Machine-learning estimates, not calculations

| Compound | Theory | Remark | Result |
|---|---|---|---|
| cubic CeO2(111) grown on trigonal SnS2(0001) | ML-predicted r2SCAN+rVV10 | - | work per unit area to separate the interface into two free surfaces 0.5 J m⁻² |
| hexagonal Mg(0001) grown on monoclinic ZnAs2(100) | ML-predicted r2SCAN+rVV10 | this method failed a lab check: work of separation | work per unit area to separate the interface into two free surfaces 0.83 J m⁻² |
| tetragonal Nb5Ge3(211) grown on cubic Li(110) | ML-predicted r2SCAN+rVV10 | - | work per unit area to separate the interface into two free surfaces 2.03 J m⁻² |
| hexagonal Hf(0001) grown on cubic ErMg(110) | ML-predicted r2SCAN+rVV10 | - | work per unit area to separate the interface into two free surfaces 2.79 J m⁻² |
| I-42m Cu2WS4(001) on Aem2 Bi2TeO5(100) | ML-predicted r2SCAN+rVV10 | - | work per unit area to separate the interface into two free surfaces 0.27 J m⁻² |
| cubic LuIr2(111) grown on cubic ThRh3(111) | ML-predicted r2SCAN+rVV10 | - | work per unit area to separate the interface into two free surfaces 3.8 J m⁻² |
| tetragonal PrOCl(001) grown on cubic InP(100) | ML-predicted r2SCAN+rVV10 | - | work per unit area to separate the interface into two free surfaces 0.58 J m⁻² |
| Cmcm ScGe(001) on Cmcm ZrSi2(001) | ML-predicted r2SCAN+rVV10 | - | work per unit area to separate the interface into two free surfaces 2.03 J m⁻² |
| orthorhombic Y4C5(010) grown on cubic Cu(100) | ML-predicted r2SCAN+rVV10 | - | work per unit area to separate the interface into two free surfaces 2.56 J m⁻² |
| interface between La(111) and V-ended V2AlC(0001) (211 MAX type) | ML-predicted r2SCAN+rVV10 | this method has passed no lab check, and failed one on pairs that react | reversible work per unit area to separate the interface into two free surfaces 2.99 J m⁻² |
| P-3m1 HfTe2(0001) on Fm-3m Co(110) | ML-predicted r2SCAN+rVV10 | - | work per unit area to separate the interface into two free surfaces 1.32 J m⁻² |
| interface between Ca(001) and Al2O3(0001) (corundum structure) | ML-predicted r2SCAN+rVV10 | this method failed a lab check: a work of adhesion's change between two substrates | reversible work per unit area to separate the interface into two free surfaces 1.78 J m⁻² |
| cubic Pt(110) grown on hexagonal MoP(0001) | ML-predicted r2SCAN+rVV10 | - | work per unit area to separate the interface into two free surfaces 5.31 J m⁻² |
| tetragonal CaZnF4(001) grown on rhombohedral KBrO3(11-20) | ML-predicted r2SCAN+rVV10 | - | work per unit area to separate the interface into two free surfaces 0.61 J m⁻² |
| cubic Fe3Si(100) grown on cubic Si(100) | ML-predicted r2SCAN+rVV10 | this method failed a lab check: work of separation | work per unit area to separate the interface into two free surfaces 4.4 J m⁻² |
| F-43m YPtSb(100) on P-4m2 InGaSb2(100) [zincblende (110)] | ML-predicted r2SCAN+rVV10 | - | work per unit area to separate the interface into two free surfaces 1.15 J m⁻² |